{"compound": "lithium aluminum telluride", "space_group": "I-42d", "method": "ML-r²SCAN", "direction-averaged phonon thermal conductivity of the isotopically pure crystal at 300 K from the Boltzmann transport equation with r2SCAN [W/(m K)]": 7.2}
{"compound": "Li2CoCrO4", "space_group": "P2/m", "system": "at 300 K", "method": "ML-r2SCAN+U", "lattice thermal conductivity without isotope scattering [W/(m K)]": 20.0}
{"compound": "SrCaTi2Si2O10", "space_group": "P21", "method": "ML-r²SCAN", "direction-averaged phonon thermal conductivity of the isotopically pure crystal at 300 K from the Boltzmann transport equation with r2SCAN [W/(m K)]": 3.4}
{"compound": "Be2Zn2Te3Se", "space_group": "Cc", "method": "ML-r2SCAN+rVV10", "direction-averaged phonon thermal conductivity of the isotopically pure crystal at 300 K from the Boltzmann transport equation with r2SCAN [W/(m K)]": 16.0}
{"compound": "MgGe3Se4S3", "space_group": "F-43m", "method": "ML-r²SCAN", "direction-averaged phonon thermal conductivity of the isotopically pure crystal at 300 K from the Boltzmann transport equation with r2SCAN [W/(m K)]": 2.51}
{"compound": "C11H10N2O3", "space_group": "P21/m", "system": "calculated at 300 K", "method": "ML-r²SCAN", "lattice thermal conductivity without isotope scattering [W/(m K)]": 1.57}
{"compound": "SbAt2", "space_group": "P63/mmc", "system": "temperature: 300", "method": "ML-r2SCAN+D4", "direction-averaged phonon thermal conductivity of the isotopically pure crystal at 300 K from the Boltzmann transport equation with r2SCAN [W/(m K)]": 0.79}
{"compound": "B2Te5As2O5", "space_group": "Pbam", "system": "calculated at 300 K", "method": "ML-r2SCAN+rVV10", "lattice thermal conductivity without isotope scattering [W/(m K)]": 1.73}
{"compound": "MgB2C2", "space_group": "Pnma", "system": "calculated at 300 K", "method": "ML-r²SCAN", "lattice thermal conductivity without isotope scattering [W/(m K)]": 35}
{"compound": "Cu2CdGeSe3S", "space_group": "Cm", "system": "calculated at 300 K", "method": "ML-r²SCAN", "lattice thermal conductivity without isotope scattering [W/(m K)]": 3.9}
{"compound": "K6Mg3Ge3Te8Se4", "space_group": "R3m", "system": "temperature: 300", "method": "ML-r²SCAN", "direction-averaged phonon thermal conductivity of the isotopically pure crystal at 300 K from the Boltzmann transport equation with r2SCAN [W/(m K)]": 0.37}
{"compound": "La2CuSe4", "space_group": "P21/c", "system": "calculated at 300 K", "method": "ML-r²SCAN", "lattice thermal conductivity without isotope scattering [W/(m K)]": 0.63}
{"compound": "MgB50C2", "space_group": "P-42m", "method": "ML-r²SCAN", "direction-averaged phonon thermal conductivity of the isotopically pure crystal at 300 K from the Boltzmann transport equation with r2SCAN [W/(m K)]": 25.1}
{"compound": "germanium disulfide", "space_group": "P-3m1", "method": "ML-r2SCAN+rVV10", "direction-averaged phonon thermal conductivity of the isotopically pure crystal at 300 K from the Boltzmann transport equation with r2SCAN [W/(m K)]": 10.1}
{"compound": "Sr2Hf3O8", "space_group": "C2/m", "system": "at 300 K", "method": "ML-r²SCAN", "lattice thermal conductivity without isotope scattering [W/(m K)]": 7.0}
{"compound": "LiVCr4FeO9", "space_group": "P-1", "system": "calculated at 300 K", "method": "ML-r2SCAN+U", "lattice thermal conductivity without isotope scattering [W/(m K)]": 15.1}
{"compound": "RbNiN", "space_group": "P4/nmm", "system": "at 300 K", "method": "ML-r2SCAN+rVV10", "lattice thermal conductivity without isotope scattering [W/(m K)]": 7.2}
{"compound": "SnGe2Se2S", "space_group": "Cmc21", "system": "temperature: 300", "method": "ML-r2SCAN+rVV10", "direction-averaged phonon thermal conductivity of the isotopically pure crystal at 300 K from the Boltzmann transport equation with r2SCAN [W/(m K)]": 2.40}
{"compound": "CsAgHgSe2", "space_group": "Cmme", "system": "calculated at 300 K", "method": "ML-r2SCAN+rVV10", "lattice thermal conductivity without isotope scattering [W/(m K)]": 0.39}
{"compound": "AgZnGaTe3", "space_group": "I-42d", "system": "temperature: 300", "method": "ML-r2SCAN+rVV10", "direction-averaged phonon thermal conductivity of the isotopically pure crystal at 300 K from the Boltzmann transport equation with r2SCAN [W/(m K)]": 2.67}
{"compound": "CuCd3YS5", "space_group": "P1", "method": "ML-r²SCAN", "direction-averaged phonon thermal conductivity of the isotopically pure crystal at 300 K from the Boltzmann transport equation with r2SCAN [W/(m K)]": 2.67}
{"compound": "LaAg6SbTeS5", "space_group": "C2/m", "method": "ML-r2SCAN+rVV10", "direction-averaged phonon thermal conductivity of the isotopically pure crystal at 300 K from the Boltzmann transport equation with r2SCAN [W/(m K)]": 0.44}
{"compound": "Sr2GdRuO6", "space_group": "I4/m", "system": "at 300 K", "method": "ML-r²SCAN", "lattice thermal conductivity without isotope scattering [W/(m K)]": 2.36}